Estimates, from a fitted model

For each compound: ML-estimated hardness H [GPa]; ML-estimated characteristic Debye temperature [kelvin]
S3Si 1.47 237
Ag2.45Sn0.55 2.37 195
SrCeCuS3 2.57 283
TiY2O2 7.0 436
Ga4FeF 4.25 322
B4Co3 15.9 733
MgGeP2 8.0 400
Zr0.8Mo0.2C 25.5 682